Estimated by a model fitted to DFT

Calculations on a MgAu(110) (Pm3̄m)/Fe₂O₃(101̄1) (R3̄c) stack with ML-estimated r²SCAN+rVV10 (remark: this method failed a lab check: work of separation) yield a work of interfacial separation of 2.23 J/m2.
Calculations on Imma BaAg2(011) on P42/mnm RuO2(100) with ML-estimated r²SCAN+rVV10 yield a work of interfacial separation of 2.06 J/m2.
Calculations on an Ag₂SO₄(011) (Fddd)/MgO₂H₂(0001) (P3̄m1) stack with ML-estimated r²SCAN+rVV10 yield a work of interfacial separation of 0.57 J/m2.
Calculations on a Nb₃B₂(110) (P4/mbm)/YSb(100) (Fm3̄m) stack with ML-estimated r²SCAN+rVV10 yield a work of interfacial separation of 2.43 J/m2.
Calculations on an YGe(111) (Cmcm)/PtGe(001) (Pnma) stack with ML-estimated r²SCAN+rVV10 yield a work of interfacial separation of 2.19 J/m2.
With ML-estimated r²SCAN+rVV10, we obtain for a NbC(100) (Fm3̄m)/TiRu(111) (Pm3̄m) stack a work of interfacial separation of 3.32 J/m2.
Calculations on P63/mcm Zr5Si3(0001) on Pm-3m TbZn(111) with ML-estimated r²SCAN+rVV10 yield a work of interfacial separation of 2.9 J/m2.
With ML-estimated r²SCAN+rVV10, we obtain for SrO(110) covered by Ca(001) (remark: this method failed a lab check: a work of adhesion's change between two substrates) a work of separation (WoS) of 1.29 J/m2.
With ML-estimated r²SCAN+rVV10, we obtain for I41/amd Mo2N(001) on P-3m1 TiS2(0001) (remark: this method failed a lab check: work of separation) a work of interfacial separation of 1.93 J/m2.
Calculations on R-3m KErTe2(10-14) on I-42d CuAlSe2(110) with ML-estimated r²SCAN+rVV10 yield a work of interfacial separation of 0.46 J/m2.
Calculations on a Re(0001) (P6₃/mmc)/BaMoO₄(101) (I4₁/a) stack with ML-estimated r²SCAN+rVV10 (remark: this method failed a lab check: work of separation) yield a work of interfacial separation of 0.81 J/m2.
Calculations on a Nb₂GaC(101̄0) (P6₃/mmc)/K₂PtS₂(011) (Immm) stack with ML-estimated r²SCAN+rVV10 (remark: this method failed a lab check: work of separation) yield a work of interfacial separation of 0.61 J/m2.
Calculations on an Au(110) (Fm3̄m)/BaH₂(001) (Pnma) stack with ML-estimated r²SCAN+rVV10 (remark: this method failed a lab check: work of separation) yield a work of interfacial separation of 1.39 J/m2.
With ML-estimated r²SCAN+rVV10, we obtain for a Ni₃Si(110) (Pm3̄m)/HfO₂(010) (Pbca) stack (remark: this method failed a lab check: work of separation) a work of interfacial separation of 2.03 J/m2.
Calculations on a Ni₃P(110) (I4̄)/PbS(100) (Fm3̄m) stack with ML-estimated r²SCAN+rVV10 (remark: this method failed a lab check: work of separation) yield a work of interfacial separation of 1.31 J/m2.
With ML-estimated r²SCAN+rVV10, we obtain for a Mo₂C(101) (Pbcn)/Fe(111) (Im3̄m) stack a work of interfacial separation of 4.56 J/m2.